# ML estimates (not calculations)

Within ML-r2SCAN+D3, a-Ge5Si14Te81 (remark: a learned potential made the glass) is found to have a formation energy of 0.07 eV/atom.
Within ML-HSE06, Tm3Ag3Sb4 (#220) (remark: 4f levels left out) is found to have an estimated band gap of 0.90 eV.
Within ML-r²SCAN, the Sn4SbPS4 (111) surface (#12) is found to have a surface energy of 0.18 J/m².
Fe2P/Si (001) was studied in ML-r²SCAN, where its interface energy equals 2.19 J/m².